Neural-network predictions for materials that may not exist

crystal  symmetry  method  result
ordered Mg₀.₅Cd₀.₅PuO₄  P1̄  ML-r2SCAN+U and HSE06  electronic permittivity 4.84
KNa3MoO5  C2/m  ML-r2SCAN  electronic permittivity by r2SCAN 2.81
K₄Sr₃O₅  C2/c  ML-r2SCAN  electronic permittivity 3.09
ordered CdW₀.₅Mo₀.₅O₄  C2/m  ML-r2SCAN  electronic permittivity 4.79
ScVO3  P63/mmc  ML-HSE06  electronic permittivity 4.76
CeMo2SbO9  C2/c  ML-HSE06  electronic permittivity 3.64
P₂N₇H₁₂Cl  P1̄  ML-r2SCAN  electronic permittivity by r2SCAN 2.67
C₁₀H₁₀N₂O₄  P2₁/c  ML-r2SCAN  electronic permittivity by r2SCAN 2.96
Li3P  P63/mmc  ML-HSE06  electronic permittivity 6.12
Ca2PbTe3  I4/mmm  ML-r2SCAN  electronic permittivity by r2SCAN 10.0
CeZnB₅O₁₀  P2₁/c  ML-r2SCAN+U and HSE06  electronic permittivity 3.03
HgSnTeO₆  P3̄1c  ML-HSE06  electronic permittivity 3.99
Tl4Ti3S14  C2/c  ML-r2SCAN  electronic permittivity by r2SCAN 7.61
NiScAlS4  Cc  ML-r2SCAN+rVV10 and HSE06  electronic permittivity 6.68
Ge₁₀IrSF₂₅  R3̄  ML-r2SCAN  electronic permittivity by r2SCAN 2.84
NaGaTe₂  I4/mcm  ML-r2SCAN and r2SCAN+rVV10  electronic permittivity 8.3
SrOsTeO₆  P312  ML-HSE06  electronic permittivity 4.09
ordered Mg₀.₂Zn₀.₈Se  I4̄  ML-HSE06  electronic permittivity 5.63
PdHfF₆  R3̄  ML-r2SCAN and HSE06  electronic permittivity 2.35
TlGaP₂S₈  P222  ML-HSE06  electronic permittivity 4.48
MoS(SH)  Pmn2₁  ML-HSE06, on the structure from r2SCAN+U  electronic permittivity 8.4
RbMgAsO₄  R3̄c  ML-r2SCAN  electronic permittivity 2.69
La(BF4)3  P63/m  ML-HSE06  electronic permittivity 1.88
CaHg₂·6H₂O  P321  ML-HSE06  electronic permittivity 2.94